Predictions of a model fitted to DFT for possibly hypothetical materials

## CaMgPd2 (space group Fm-3m), (100) surface
ML-DFT-r2SCAN results
work function: 3.52 eV

## Sr6ScN5 (space group P63/mcm)
ML-DFT-r2SCAN results
mean electron effective mass: 0.34 m_e

## MgCs2Br4 (space group C2/m)
ML-r²SCAN+rVV10 results
mean electron effective mass: 0.36 m_e

## Sr2GdNbO6 (space group P-1)
ML-DFT-HSE06 results
predicted band gap: 4.68 eV